| compound | space group | case | method | remark | result |
|---|---|---|---|---|---|
| Ta₈₈Zr₁₂ metallic glass | - | - | ML-r²SCAN | a learned potential made the glass | dens. 14.7 g/cm^3 |
| a-SiO₂-BaO-La₂O₃ (molar ratio 71.2:24.1:4.7) | - | - | ML-r2SCAN+rVV10 | a learned potential made the glass | Young's modulus 59 GPa |
| BeB₃N₄ | P4̄3m | (2 1 0) slab | ML-r²SCAN | - | vacuum work function 5.6 eV |
| MgBi2Se4 | C2/m | (100) surface | ML-r²SCAN | - | valence band maximum below the vacuum level 5.3 eV |
| Sn₃ZnCs₄S₉ | P1̄ | neutral sulfur vacancy defect (v_S), S-rich growth conditions | ML-r2SCAN+rVV10 | - | energy of formation 1.3 eV |
| Sc2WB6 | P6/mmm | (10-10) surface | an ML model of the study of adsorption in HSE06 (starting from r2SCAN's structures) | - | HSE06 ΔE_ads(O) -2.4 eV |
| a-Te₅₆Sb₄₀Hf₄ | - | - | ML-r2SCAN+rVV10 | a learned potential made the glass | Young's modulus 22 GPa |
| Ir11AgSn10Te2 | P-3m1 | (10-10) surface | ML-PBEsol | - | surface energy γ 1.2 J m-2 |
| AlP/AlAs0.9375P0.0625 on Al0.75Ga0.25As(001) | - | - | ML-HSE06 with spin–orbit coupling | this method failed a lab check | valence band offset (first layer relative to the second layer) -0.3 eV |
| Mn₇Sr₇O₂₀ | P2/m | (0 2 1) slab | ML-r²SCAN | - | valence band maximum below the vacuum level 4.4 eV |
| a-ZrO₂-Bi₂O₃ (molar ratio 95.3:4.7) | - | - | ML-r2SCAN+rVV10 | a learned potential made the glass | Young's modulus 131 GPa |
| P-3m1 Ta2C(0001) on I41/amd TiO2(101) | - | - | ML-r2SCAN+rVV10 with HSE06 band edges | this method failed a lab check | φ_Bn 0.1 eV |
| BiAu₃Ag₄ | I4/mmm | (1 1 4) slab | ML-r2SCAN+rVV10 | - | surface energy γ 1.0 J m-2 |
| Bi₂Os₂Sr | P2₁/m | - | ML-r²SCAN | - | room-temperature resistivity 102 uOhm cm |
| Mg₁₀AcBBr₁₅ | R3m | - | ML-r2SCAN+rVV10 | - | formation energy -1.4 eV per atom |
| junction between GaAs and Al₀.₁₈₇₅Ga₀.₈₁₂₅P grown on InP(001) | - | - | ML-HSE06 with spin–orbit coupling | this method failed a lab check | valence band offset (first layer relative to the second layer) 0.3 eV |
| Sb(011̄2)–1L-ZrS₂ interface | - | - | ML-r2SCAN+rVV10 with HSE06 band edges | this method failed a lab check | φ_Bn 0.3 eV |
| Li2BeGeS4 | C2221 | - | ML-r2SCAN+rVV10 | - | electron effective mass 0.8 mₑ |
| CaBa₂H₆ | P6̄2m | - | ML-r²SCAN | - | modulus of rigidity (G) 24 GPa |
| LaSc6Si18O2N30 | P1 | - | ML-r²SCAN | - | formation energy -1.6 eV per atom |
| Ca₂Sr₂Eu₂RbH₅S₄ | C2/m | (1 0 0) slab | ML-r²SCAN | - | surface energy γ 0.4 J m-2 |
| PrSr₂AsO₆ | P2₁/c | - | ML-r²SCAN | - | static relative permittivity 19 |
| Zn4GaFeNi4Rh6 | P1 | - | ML-r²SCAN | - | formation energy -0.3 eV per atom |
| PdSb/ZnO(0001) | - | - | ML-r2SCAN with HSE06 band edges | this method failed a lab check | φ_Bn -0.3 eV |